Surrogate-model predictions

Task: estimate the ML-predicted r2SCAN+rVV10 result for the Sr₂Sn (001) [Pnma]/neodymium scandate (100) [Pnma] interface.
Answer: work of separation 1.1 J/m²

Task: estimate the ML-predicted r2SCAN+rVV10 result for the zirconium (101̄0) [P6₃/mmc]/VRh₃ (100) [Pm3̄m] interface.
Answer: work of separation 5.1 J/m²

Q: What does ML-predicted r2SCAN+rVV10 give for the titanium (101̄0) [P6₃/mmc]/Pd₃B (110) [Pnma] interface?
A: The work of separation is 4.5 J/m².

Q: What does ML-predicted r2SCAN+rVV10 give for the Zr₃Ge (100) [P4₂/n]/ThNi₂ (101̄0) [P6/mmm] interface?
A: The work of separation is 4.6 J/m².

Q: What does ML-predicted r2SCAN+rVV10 give for the N-terminated ε-Fe2N-structured ditantalum nitride (0001)–hafnium (0001) interface (remark: this method has passed no lab check, and failed one on pairs that react)?
A: The work of separation is 5.4 J/m².

Q: What does ML-predicted r2SCAN+rVV10 give for the niobium carbide (100) [Fm3̄m]/nickel subsulfide (011̄2) [R32] interface?
A: The work of separation is 2.5 J/m².

Q: What does ML-predicted r2SCAN+rVV10 give for the yttrium hexaboride (111) [Pm3̄m]/molybdenum dioxide (101) [P4₂/mnm] interface?
A: The work of separation is 2.6 J/m².

Q: What does ML-predicted r2SCAN+rVV10 give for the copper(II) sulfide (0001) [P6₃/mmc]/Co₂AlSi₂ (112̄0) [P3̄m1] interface?
A: The work of separation is 1.7 J/m².